Estimated by a model fitted to DFT

When Re on Mo's site next to interstitial N in 2H-MoS2 (P63/mmc) is calculated with ML-predicted HSE, the binding energy (positive if they attract) (Re_Mo(+1) + N_i(+1) → Re_Mo–N_i(+2)) is -0.27 eV.

When Nb on In's site next to a vacancy of Ga in InGaZnO4 (P2/m) (an ordered alloy) is calculated with ML-estimated HSE, the binding energy (positive if they attract) (Fermi level at the valence band's top) is 0.37 eV.

We ran ML-estimated HSE on the (V(O) + Sc(Ge)) complex in rutile germanium(IV) oxide (#136) (remark: shallow levels aren't counted) and found that its transition level below conduction band (+1/-1) is 0.76 eV.

We ran ML-estimated HSE on the (Ti(Si) + Bi(C)) complex in 4H-carborundum and found that its binding energy (positive if they attract) (between neutral defects) is 1.1 eV.

When Mg hopping between interstitial positions in tin(II) oxide (#129) (tetragonal, +2 charge state) is calculated with ML-predicted r²SCAN, the migration barrier is 0.69 eV.

We ran ML-HSE on the (H(i) + C(Se)) complex in zincblende zinc monoselenide and found that its binding energy (positive if they attract) (between neutral defects) is 3.5 eV.

We ran ML-predicted HSE on the (Sr(Hf) + P(O)) complex in baddeleyite-type hafnium(IV) oxide and found that its binding energy (positive if they attract) (between neutral defects) is 4.2 eV.

When Na on Zr's site next to W on Zr's site in monoclinic ZrO2 (P21/c) is calculated with ML-estimated HSE, the binding energy (positive if they attract) (Fermi level at the conduction band's bottom) is -0.25 eV.

We ran ML-predicted r²SCAN on Nb migration by the interstitial mechanism in Al2O3 (C2/m) (θ-phase, charge +1) and found that its migration barrier is 0.67 eV.

We ran ML-HSE on the (Fe(i) + Ag(Ge)) complex in diamond-cubic germanium and found that its binding energy (positive if they attract) (Fermi level at the conduction band's bottom) is 0.77 eV.

When As on N's site next to Sc on Al's site in wurtzite AlN (P63mc) is calculated with surrogate HSE (remark: shallow levels aren't counted), the transition level below conduction band (+2/+1) is 4.75 eV.

We ran surrogate r²SCAN on Co migration by the vacancy mechanism in TaN (P-6m2) (WC-type, on N's site, paired with a vacancy of N) and found that its migration barrier is 4.86 eV.

When Ta hopping between interstitial positions in lanthanum aluminium oxide (#167) (rhombohedral, +1 charge state) is calculated with surrogate r²SCAN, the migration barrier is 1.56 eV.

We ran ML-r²SCAN on B hopping between interstitial positions in carbon (#227) (diamond-cubic, neutral) and found that its migration barrier is 1.46 eV.

When Na on In's site next to a vacancy of In in CuAu-I ordered InGaAs2 (P-4m2) (an ordered alloy) is calculated with ML-estimated HSE (remark: shallow levels aren't counted), the transition level above valence band (-1/-2) is 0.46 eV.

When the (C(i) + V(In)) complex in bixbyite diindium trioxide is calculated with ML-estimated HSE (remark: shallow levels aren't counted), the transition level above valence band (+2/+1) is 1.66 eV.

When N migration by the vacancy mechanism in GaP (F-43m) (zinc-blende, on P's site, paired with a vacancy of P, charge +1) is calculated with ML-predicted r²SCAN, the migration barrier is 2.75 eV.

When Cr migration by the interstitial mechanism in Si3N4 (P63/m) (β-phase, charge 0) is calculated with ML-predicted r²SCAN, the migration barrier is 0.42 eV.

We ran surrogate r²SCAN on vacancy-mediated Fe diffusion on the Ni sublattice in nickel disilicide (#225) (fluorite-type) and found that its migration barrier is 3.88 eV.

When the vanadium interstitial neighboring the Be interstitial in tetragonal rutile tin(IV) oxide is calculated with estimated HSE, the binding energy (positive if they attract) (Be_i(+2) + vanadium_i(+2) → Be_i–vanadium_i(+4)) is -1.14 eV.

We ran estimated HSE on the vanadium interstitial neighboring the Cr interstitial in diamond cubic elemental silicon (#227) and found that its binding energy (positive if they attract) (Fermi level at mid-gap) is 0.62 eV.

We ran surrogate HSE on the (Li(i) + Mo(Ga)) complex in wurtzite gallium mononitride and found that its binding energy (positive if they attract) (Mo_Ga(0) + Li_i(+1) → Mo_Ga–Li_i(+1)) is 0.24 eV.

We ran ML-predicted HSE on the (Y(Si) + W(Si)) complex in zircon-type hafnium(IV) silicate and found that its binding energy (positive if they attract) (W_Si(-2) + Y_Si(-1) → W_Si–Y_Si(-3)) is -0.34 eV.

We ran ML-predicted HSE on B on Zn's site next to interstitial Zn in wurtzite ZnO (P63mc) (remark: shallow levels aren't counted) and found that its transition level above valence band (+3/+1) is 2.01 eV.